- NbRh in Pm-3m, (310) surface: ML-r²SCAN E_vac − EF 4.04 eV
- monoclinic Sr4AlNbO8 in No. 14, point defect H_i, in the growth limit that most favours this defect: ML-r²SCAN with HSE06 band edges (remark: further charges may be stable) defect formation energy E^f for a mid-gap Fermi level 0.37 eV